crystal & symmetry & system & method & remark & result \\
\hline
B glass (ρ = 3.254 g/cm³) & - & - & ML-r²SCAN+rVV10 & a learned potential made the glass & Young's modulus 581 GPa \\
Mg₃VO₄ (magnesium vanadium oxide) & I4/mmm & (001) face & ML-r²SCAN+U & - & surface energy 1.17 J/m² \\
Ta₃Hf/a-Al₂O₃ gate stack, interfacial oxygen 2 nm⁻² & - & - & ML-r2SCAN meta-GGA & a learned potential made the glass; this method failed a lab check & effective work function 3.84 eV \\
Fe₃Ge (iron germanide) & Fm-3m & - & ML-DFT (PBEsol) & - & resistivity at 300 K 18.5 μΩ cm \\
Ti₄WPd₃ intermetallic & P-31m & (0001) face & ML-r2SCAN meta-GGA & - & work function 3.98 eV \\
BaSn₀.₅Hf₀.₅O₃/barium titanate interface, strained to BaTiO₃ (001) & - & - & an ML model of a dielectric-dependent hybrid + spin-orbit coupling & this method failed a lab check & hole barrier from the first layer into the second -0.81 eV \\
P-6m2 WN(10-10) on P63mc CdS(11-20), fit 2 & - & - & ML-r²SCAN+rVV10 & this method failed a lab check & work of separation 0.45 J/m² \\
amorphous Si67P23Ge10 oxide & - & - & ML-r²SCAN+rVV10 & a learned potential made the glass & formation energy -2.67 eV/atom \\
MnInBr₂Cl & P2₁/m & - & ML-HSE06 hybrid DFT & - & predicted band gap 3.67 eV \\
CsBaI₃ (cesium barium iodide) & P4/n & - & ML-r²SCAN+rVV10 & - & energy of formation -1.93 eV per atom \\
LaBiO3 & R3c & - & ML-r2SCAN meta-GGA & - & mean linear thermal expansion at 300 K 6.8 ppm/K \\
Te₃₄In₃₀Ge₁₉As₁₇ glass & - & - & ML-r²SCAN+rVV10 & a learned potential made the glass & Young's modulus 34.7 GPa \\
ScPd5Au2 & I4/mmm & - & ML-r2SCAN meta-GGA & - & bulk modulus 164 GPa \\
EuSi2 on Si(110), with segregated Au & - & - & ML-r²SCAN with HSE06 band edges & this method failed a lab check & electron barrier 0.63 eV \\
niobium monoboride (001) on tetragonal hafnium oxide (001) & - & - & ML-r²SCAN+rVV10 & this method failed a lab check & work of separation 2.20 J/m² \\
yttrium oxide (110)–cadmium(0001) interface & - & - & ML-r²SCAN+rVV10 with HSE06 band edges & - & electron barrier 2.28 eV \\
Ce₂Mn₂C₃ (cerium manganese carbide) & C2/m & - & ML-DFT (PBEsol) & - & energy of formation -0.29 eV per atom \\
BiPdScO₆ (bismuth palladium scandium oxide) & P4₂nm & temperature: 300 K & ML-r2SCAN meta-GGA & - & isotopically pure lattice thermal conductivity 12.8 W/(m K) \\
K₂Pb₂US₆ (potassium lead uranium sulfide) & C2/m & - & ML-r²SCAN+rVV10 & - & predicted band gap 1.09 eV \\
MgMn3CrO8 & C2/m & (100) surface & ML-RPBE & - & adsorption energy of Cl by RPBE -0.19 eV \\
4H-SiC with an a-Zr₀.₉Sr₀.₁O₁.₉ overlayer & - & - & ML-r²SCAN with hybrid band edges & a learned potential made the glass; this method failed a lab check & electron barrier 0.33 eV \\
a-SiO₂/a-HfO₂ interface with Lu–Gd oxide interlayer (cation ratio 75:25) & - & - & ML-r2SCAN meta-GGA & a learned potential made the glass; this method failed a lab check; the HfO2 is largely crystalline & threshold shift -0.292 V \\
MgPt₅Ga intermetallic & P4/mmm & - & ML-r2SCAN meta-GGA & - & plasma frequency 5.53 eV \\
HfNiCuZn & F-43m & - & ML-r2SCAN meta-GGA & - & shear modulus 40.6 GPa \\
K₃Ag₃As₂ (potassium silver arsenide) & R-3m & K_{Ag}, at the defect's most favorable μ limit & ML-r²SCAN+rVV10 with HSE06 band edges & further charges may be stable & formation energy with Fermi level in mid gap 1.42 eV \\
Al₀.₃₉Sc₀.₂₅Hf₀.₂₂Si₀.₁₄O₁.₁₂N₀.₃₇ glass & - & - & ML-r2SCAN meta-GGA & a learned potential made the glass & static dielectric constant 14.1 \\
HfO₂–La₂O₃–WO₃ glass (58.1 mol% HfO₂, 16.3 mol% La₂O₃, 25.6 mol% WO₃) & - & - & ML-r2SCAN meta-GGA & a learned potential made the glass & static dielectric constant 18.4 \\
Nb(110) on TaN(10−11) (ε-TaN structure) & - & - & ML-r²SCAN+rVV10 & this method failed a lab check & work of separation 4.03 J/m² \\
HgIn(01-12) on neodymium monotelluride (100) & - & - & ML-r²SCAN+rVV10 & this method failed a lab check & work of separation 1.05 J/m² \\
MnFeSn & Cmcm & (010) surface & ML-r2SCAN meta-GGA & - & surface energy 1.02 J/m² \\
Mg₅In₈Sn intermetallic & I-4 & - & ML-r2SCAN meta-GGA & - & predicted band gap 0.00 eV \\
MnAl₂Ge (manganese aluminum germanide) & Cmcm & - & ML-r2SCAN meta-GGA & - & shear modulus 61 GPa \\